# Estimates from a network trained on simulations

La2H4Se (R-3m) by ML-r2SCAN => me* along c 1.21 m0
SiH4CN4O (P-1) by ML-r²SCAN+rVV10 => me* along c 3.5 m0
Pb3Sc3Ge2SbO14 (P321) by ML-r2SCAN => me* along c 0.48 m0
Ga5H6O4S3 (C2/c) by ML-r²SCAN+rVV10 => me* along c 0.84 m0
BaSrGeS4 (P2_1/m) by ML-r²SCAN+rVV10 => me* along c 0.73 m0
Cs2ThAt2Br4 (I4/mmm) by ML-r²SCAN+rVV10 => me* along c 6.9 m0
CsSr3Br4Cl3 (Imm2) by ML-r²SCAN+rVV10 => me* along c 0.51 m0
MnPbGeO6 (P4_2nm) by ML-r²SCAN+U => me* along c 0.46 m0
TiTePdF10 (Fddd) by ML-r2SCAN => me* along c 6.2 m0
K4Na9Al4Ag2BiAs6 (P-1) by ML-r2SCAN => me* along c 0.31 m0
ZnI2 (Ibam) by ML-r²SCAN+rVV10 => me* along c 0.57 m0
RbAgMgSe2 (Cmme) by ML-r²SCAN+rVV10 => me* along c 0.33 m0
Rb2BeSnCl6 (R3m) by ML-r²SCAN+rVV10 => me* along c 1.18 m0
Cs3Y3PuS8 (R-3m) by ML-r²SCAN+rVV10 => me* along c 15.3 m0
CuInO(VO4) (Pnma) by ML-r2SCAN => me* along c 14.0 m0
ordered K0.625Na0.375Cl (R-3m) by ML-r²SCAN+rVV10 => me* along c 0.43 m0
Na8As2Te (R-3m) by ML-r²SCAN+rVV10 => me* along c 0.139 m0
BaCuTiS3 (Cmcm) by ML-r2SCAN => me* along c 1.53 m0
C6H16F4B2Pb (P2_1/c) by ML-r²SCAN+rVV10 => me* along c 1.02 m0
Na6Mn4Cu4S9 (P1) by ML-r2SCAN => me* along c 2.18 m0
Pb2As3O6F (Pnma) by ML-r²SCAN+rVV10 => me* along c 1.52 m0
TlAg3F6 (P21/c) by ML-r²SCAN+rVV10 => me* along c 0.50 m0
Cs3Ca2PaO6 (P-3m1) by ML-r2SCAN => me* along c 1.51 m0
Y18FeOs2Br30 (P3) by ML-r²SCAN+rVV10 => me* along c 6.0 m0